crystal; symmetry; system; method; result
Ba3B2N4; P212121; at 300 K; ML-r²SCAN; κL (isotopically pure) 0.95 W m-1 K-1
WCr2SrO6; R3; at 300 K; ML-r2SCAN+U; κL (isotopically pure) 7.2 W m-1 K-1
Hg4Ga3ZnSe8; P-1; temperature: 300; ML-r²SCAN; isotopically pure average lattice thermal conductivity at 300 K (r2SCAN, BTE) 0.48 W m-1 K-1
Ti2BiO6; C2/c; temperature: 300; ML-r²SCAN; isotopically pure average lattice thermal conductivity at 300 K (r2SCAN, BTE) 2.97 W m-1 K-1